Estimates, from a fitted model

compound | ML-estimated band gap energy [eV]
CsRh0.77W1.23O6 is 1.94
Al3KAs2S10 is 2.64
NaScIn2S6 is 2.04
YAsS4 is 2.43
CeSb3S6 is 1.16
K2Cd0.6Hg2.4Ge2S8 is 2.70
SbO2Cl is 3.13
Ga3SbSe3 is 1.34
Sr2Si3FeO9 is 3.66
Gd2Ge4O11 is 4.99
La0.2Ti3Bi3.8O12 is 3.56
Na2HgB9Se9 is 2.33
Rb2Sb15O32 is 3.36
La0.89Sb1.11Se3 is 0.95
In0.8757Ga0.0973Te is 0.58
Tl2LaP2O7 [P2_1/c, #14] is 4.31
Mg3GdP3 is 1.37
Hg0.17Zn0.83Se is 1.63
NbAgTe2O7 is 3.09
Ga0.15In0.85P is 1.56
V2Cd5O10 is 3.01
SnHgSrSe4 is 2.06
Sb0.66Bi0.34SeI is 1.45
Nd0.25La1.75O3 is 5.21